Properties predicted by machine learning for real and hypothetical materials (not simulated directly).

Calculations on sodium technetium nitride (Na4TcN3) [Cc, monoclinic] with ML-HSE06 yield an estimated bandgap of 2.43 eV. Calculations on Al5ZnCoGe2N9 [Pmn21, orthorhombic] with ML-r2SCAN yield a static dielectric constant κ of 8.8. Calculations on Sr3Al3Ag5P2Ir2 [I4/mmm] with ML-r2SCAN (remark: without LO-TO splitting) yield a highest Γ-point phonon frequency of 380 cm⁻¹. With an ML model of the study of adsorption in HSE06 (starting from r2SCAN+rVV10's structures), we obtain for the (110) face of strontium tungsten telluride (Sr3WTe5) [P-1, triclinic] a HSE06 adsorption energy of H of 0.15 eV. Calculations on W(110)/CaSnO3(001) with ML-r2SCAN+rVV10 with HSE06 band edges yield a Schottky barrier height for electrons of 0.24 eV. With ML-PBEsol, we obtain for Ta3Ti9C3N7 [P63mc] a B_0 of 282 GPa. Calculations on sodium molybdenum oxide (Na4MoO5) [P-1, triclinic] with ML-r2SCAN yield a r2SCAN-calculated ε_inf of 3.28. Calculations on Si3Ge with an a-Ga0.9Ta0.1O1.6 overlayer with ML-r2SCAN with hybrid band edges (remark: a learned potential made the glass; this method failed a lab check) yield a CBO (Ga0.9Ta0.1O1.6 − Si3Ge) of -0.07 eV.